Estimated by a model fitted to DFT

Compound  Symmetry  Case  Theory  Result
hafnon (hafnium silicate)  -  Ga_Hf–Si_Hf pair  surrogate hybrid DFT (HSE06)  association energy (> 0 is attractive) for Ga_Hf⁰ + Si_Hf⁰ ⇌ (Ga_Hf-Si_Hf)⁰ 0.71 eV
h-BN  P63/mmc  Zn on B's site next to interstitial F  surrogate hybrid DFT (HSE06)  association energy (> 0 is attractive) for Fermi level at the conduction band minimum -0.4 eV
polar orthorhombic hafnium oxide  Pca2₁  As_O–Sr_Hf pair  ML-estimated hybrid DFT (HSE06)  association energy (> 0 is attractive) for Fermi level in the middle of the gap -0.21 eV
wurtzite ZnO  P63mc  As on Zn's site next to As on Zn's site  ML-hybrid DFT (HSE06)  association energy (> 0 is attractive) for Fermi level at the valence band maximum -3.55 eV
4H-silicon carbide  -  substitutional sulfur on the silicon site neighboring substitutional vanadium on the silicon site  ML-estimated hybrid DFT (HSE06)  association energy (> 0 is attractive) for neutral defects 1.29 eV
rutile TiO2  P42/mnm  C on O's site next to Sn on Ti's site  ML-estimated hybrid DFT (HSE06)  association energy (> 0 is attractive) for neutral defects 0.13 eV
low quartz (silica)  -  Ge_Si–Y_Si pair  ML-estimated hybrid DFT (HSE06)  association energy (> 0 is attractive) for Fermi level at the conduction band minimum -0.58 eV
diamond cubic Si  Fd-3m  Al on Si's site next to Au on Si's site  estimated hybrid DFT (HSE06)  association energy (> 0 is attractive) for Al_Si¹⁻ + Au_Si¹⁻ ⇌ (Al_Si-Au_Si)²⁻ 0.31 eV
zirconium silicate (ZrSiO₄)  I4₁/amd  Ca_Zr–V_Si pair  ML-predicted hybrid DFT (HSE06)  association energy (> 0 is attractive) for Ca_Zr⁰ + V_Si⁰ ⇌ (Ca_Zr-V_Si)⁰ 1.6 eV
ordered Hf₀.₅Zr₀.₅O₂  Pc  La_Zr–Feᵢ pair, an ordered alloy  ML-hybrid DFT (HSE06)  association energy (> 0 is attractive) for La_Zr¹⁻ + Feᵢ⁴⁺ ⇌ (La_Zr-Feᵢ)³⁺ 0.99 eV
monoclinic zirconia  P2₁/c  As_O–Ti_Zr pair  estimated hybrid DFT (HSE06)  association energy (> 0 is attractive) for neutral defects 0.75 eV
wurtzite aluminum nitride  P6₃mc  Ti_Al–Cᵢ pair  ML-predicted hybrid DFT (HSE06)  association energy (> 0 is attractive) for neutral defects 1.65 eV
tetragonal rutile tin dioxide  -  C_O–Zr_Sn pair  ML-hybrid DFT (HSE06)  association energy (> 0 is attractive) for C_O⁴⁺ + Zr_Sn⁰ ⇌ (C_O-Zr_Sn)⁴⁺ 0.33 eV
C-type yttrium oxide  -  Be_Y–V_O pair  estimated hybrid DFT (HSE06)  association energy (> 0 is attractive) for Be_Y²⁻ + V_O¹⁻ ⇌ (Be_Y-V_O)³⁻ 0.49 eV
zinc-blende indium phosphide  -  Ga_P–Sn_In pair  ML-hybrid DFT (HSE06)  association energy (> 0 is attractive) for Ga_P⁰ + Sn_In¹⁺ ⇌ (Ga_P-Sn_In)¹⁺ 0.43 eV
β-Ga2O3  C2/m  Sn on Ga's site next to interstitial N  ML-predicted hybrid DFT (HSE06)  association energy (> 0 is attractive) for Fermi level in the middle of the gap -0.33 eV
zinc-blende CdTe  F-43m  Br on Te's site next to Si on Te's site  ML-predicted hybrid DFT (HSE06)  association energy (> 0 is attractive) for Br_Te¹⁺ + Si_Te²⁻ ⇌ (Br_Te-Si_Te)¹⁻ 0.64 eV
carbon (C)  Fd-3m  Al_C–Te_C pair  surrogate hybrid DFT (HSE06)  association energy (> 0 is attractive) for Fermi level in the middle of the gap 2.43 eV
2H-tungsten diselenide  -  Si_W–Fᵢ pair  surrogate hybrid DFT (HSE06)  association energy (> 0 is attractive) for Si_W¹⁻ + Fᵢ¹⁻ ⇌ (Si_W-Fᵢ)²⁻ -0.2 eV
rutile germanium dioxide  -  As_Ge–Cd_Ge pair  estimated hybrid DFT (HSE06)  association energy (> 0 is attractive) for As_Ge¹⁺ + Cd_Ge¹⁻ ⇌ (As_Ge-Cd_Ge)⁰ 0.77 eV
wurtzite GaN  P63mc  As on Ga's site next to O on N's site  estimated hybrid DFT (HSE06)  association energy (> 0 is attractive) for As_Ga⁰ + O_N¹⁺ ⇌ (As_Ga-O_N)¹⁺ 0.88 eV
theta-Al2O3  C2/m  Mg on Al's site next to interstitial Cu  estimated hybrid DFT (HSE06)  association energy (> 0 is attractive) for Mg_Al¹⁻ + Cuᵢ²⁺ ⇌ (Mg_Al-Cuᵢ)¹⁺ 1.4 eV
rock-salt magnesium oxide  -  Cl_O–Ni_Mg pair  ML-estimated hybrid DFT (HSE06)  association energy (> 0 is attractive) for Cl_O¹⁺ + Ni_Mg²⁺ ⇌ (Cl_O-Ni_Mg)³⁺ -0.45 eV
InGaZnO4  P2/m  Ca on In's site next to Hf on Zn's site, an ordered alloy  surrogate hybrid DFT (HSE06)  association energy (> 0 is attractive) for neutral defects 3.26 eV
zinc-blende Si₀.₅Ge₀.₅  F-43m  Zn_Si–Cuᵢ pair, an ordered alloy  ML-hybrid DFT (HSE06)  association energy (> 0 is attractive) for neutral defects 1.73 eV
zinc-blende GaAs  F-43m  F on As's site next to Ni on Ga's site  ML-predicted hybrid DFT (HSE06)  association energy (> 0 is attractive) for F_As²⁺ + Ni_Ga¹⁻ ⇌ (F_As-Ni_Ga)¹⁺ 1.17 eV
sinoite (disilicon dinitride oxide)  -  P_Si–Zn_Si pair  surrogate hybrid DFT (HSE06)  association energy (> 0 is attractive) for neutral defects 5.6 eV
bixbyite In2O3  Ia-3  Ca on In's site next to interstitial O  ML-estimated hybrid DFT (HSE06)  association energy (> 0 is attractive) for Fermi level in the middle of the gap 0.82 eV
tetragonal strontium titanate  I4/mcm  P_O–Ta_Sr pair  ML-estimated hybrid DFT (HSE06)  association energy (> 0 is attractive) for P_O¹⁻ + Ta_Sr³⁺ ⇌ (P_O-Ta_Sr)²⁺ 0.84 eV